Estimated by a model fitted to DFT

m-HfO2, nearest-neighbor pair of a La_Hf substitution and cadmium replacing a hafnium atom | ML-predicted HSE06 | binding energy when E_F lies at the conduction band's bottom -0.19 eV
C (space group Fd-3m), interstitially diffusing Si, q = +2, diamond-cubic | ML-r2SCAN | energy barrier for diffusion (excluding formation) 2.53 eV
HfZrO4 (space group Pc), nearest-neighbor pair of a Ti_Hf substitution and a cadmium atom occupying a zirconium site, an ordered alloy | ML-predicted HSE06 | fixed-charge binding energy for Cd_Zr(0) + Ti_Hf(0) → Cd_Zr–Ti_Hf(0) 0.39 eV
fcc Al, interstitial O atoms | ML-estimated r2SCAN | migration energy 0.88 eV